Neural-network predictions (not calculations)

We ran ML-r2SCAN+rVV10 on a-Hf0.62Zr0.18Sc0.13Ge0.07O1.935 (remark: a learned potential made the glass) and found that its Young's modulus is 141 GPa.